Learned estimates of DFT results for known or invented materials:

- Dy2O3 (No. 167): ML-HSE06 hybrid DFT (remark: 4f levels left out) predicted band gap 5.90 eV
- Fr2NaAsBr6 (Fm-3m): ML-HSE06 hybrid DFT predicted band gap 3.29 eV
- H34C31SN2O6 (No. 38): ML-DD-r2SCANH with spin-orbit coupling predicted band gap 5.19 eV
- Be2Pt3PbO6 (No. 166): ML-HSE06 hybrid DFT predicted band gap 0.00 eV
- Sr2Zr3O8 (No. 35): ML-HSE06 hybrid DFT predicted band gap 5.29 eV
- FrCs3Cu12F28 (No. 8): ML-HSE06 hybrid DFT predicted band gap 4.25 eV
- Ba4La15Co6Sn15 (No. 42): ML-HSE06 hybrid DFT predicted band gap 0.00 eV
- MgCd6Au2 (No. 12): ML-HSE06 hybrid DFT predicted band gap 0.00 eV
- Ti7Al7TePIr8Pt7 (No. 8): ML-HSE06 hybrid DFT predicted band gap 0.56 eV
- Pd8Y2Se (P4/mmm): ML-HSE06 hybrid DFT predicted band gap 0.00 eV
- C8H22Lu2F2N2O8P2 (P-1): ML-HSE06 hybrid DFT predicted band gap 7.20 eV
- TiVRhGa (No. 216): ML-HSE06 hybrid DFT predicted band gap 0.69 eV